ML estimates for possibly hypothetical materials

Task: estimate the ML model of a dielectric-dependent hybrid with spin–orbit coupling result for the junction between SrSn₀.₇₅Ti₀.₂₅O₃ and Sr₀.₅Ca₀.₅Zr₀.₅Hf₀.₅O₃, coherently strained to (001)-oriented K₀.₅Na₀.₅Ta₀.₂₅Nb₀.₇₅O₃ (remark: this method failed a lab check).
Answer: electron barrier from the first layer into the second 0.89 eV

Task: estimate the ML-r²SCAN+rVV10 result for YB₄ [#12].
Answer: estimated band gap 0.00 eV

Q: What does ML-r2SCAN give for Zr3RhC [Cmcm]?
A: The plasma frequency is 2.83 eV.

Task: estimate the ML-r²SCAN with HSE06's shift result for non-crystalline tantalum-zinc-selenium (35 at.% Ta, 12 at.% Zn and 53 at.% Se) (remark: a learned potential made the glass; this method failed a lab check).
Answer: estimated Tauc gap 2.15 eV